Output of a DFT surrogate (not simulated directly):

| compound | symmetry | theory | energy separation between the two lowest conduction bands [eV] |
|---|---|---|---|
| Bi2SeS2 | I41md | ML-r²SCAN+rVV10 | 0.36 |
| AgLi5S3 | C2/c | ML-r2SCAN meta-GGA | 0.50 |
| SrIn2F8 | C2/m | ML-r2SCAN meta-GGA | 3.22 |
| HfN2P2SeSr5 | P-1 | ML-r2SCAN meta-GGA | 0.35 |